Properties predicted by machine learning for known or invented materials (not calculations).

formula & space group & method & electronic polarizability [Å³ per formula unit] \\
\hline
Bi2(MoO4)3 & R-3c & ML-HSE06 hybrid DFT & 36 \\
AgCuAl$_2$Te$_2$Se$_2$ & #15 & ML-r2SCAN and r2SCAN+rVV10 & 33 \\
Ba$_2$Ta$_2$O$_7$ & #36 & ML-HSE06 hybrid DFT & 20 \\
K3RhF6 & C2/m & ML-HSE06 hybrid DFT & 11 \\
rhombohedral gallium fluoride & - & ML-r2SCAN meta-GGA & 3.2 \\
BeAl2SiN4 & I-42m & ML-r2SCAN meta-GGA & 10 \\
KAcS$_2$ & #166 & ML-r2SCAN meta-GGA & 15 \\
YMg2Cr3S8 & R-3m & ML-HSE06 hybrid DFT & 41 \\
Y4Zr3O12 & Pmma & ML-HSE06 hybrid DFT & 30 \\
Hg$_2$ZnS$_3$ & #9 & ML-r2SCAN and r2SCAN+rVV10 & 24 \\
ZnAlAsS$_4$ & #82 & ML-HSE06 hybrid DFT & 23 \\
Ge$_2$WO$_4$(TeO$_3$) & #4 & ML-r2SCAN meta-GGA & 21 \\
La4Cu4O4Se3Pb & P4mm & ML-HSE06 hybrid DFT & 46 \\
Sn(VF6)F & P1 & ML-r2SCAN and r2SCAN+rVV10 & 10 \\
Gd$_3$ScN$_4$ & #13 & ML-r2SCAN meta-GGA & 20 \\
Rb$_4$Mg$_3$Bi$_8$Pb$_3$Au$_2$ & #4 & ML-HSE06 hybrid DFT & 85 \\